ML-HSE06 predicts that BaGd6O4(VO4)4 (P-1, triclinic) has an electronic permittivity of 3.87. ML-HSE06, on the structure from r2SCANh predicts that distrontium germanide (Sr2Ge) (Pnma, orthorhombic) has an electronic permittivity in HSE06 of 11.8. ML-HSE06 gives SePF (P3_212, trigonal) an electronic permittivity of 4.96. ML-HSE06 predicts that YSeCl (Pnma, orthorhombic) has an electronic permittivity of 4.57. ML-r2SCAN predicts that SrHfV2O8 (C2/m, monoclinic) has an electronic permittivity of 3.58. ML-HSE06 predicts that SrAu2SiTe4 (I222) has an electronic permittivity of 8.2. ML-r2SCAN and r2SCAN+rVV10 predicts that K2Rb4TlCdCl9 (Cm, monoclinic) has an electronic permittivity of 2.58. ML-r2SCAN predicts that Cs2Ag2BeAs2 (C2/m, monoclinic) has an electronic permittivity by r2SCAN of 5.82.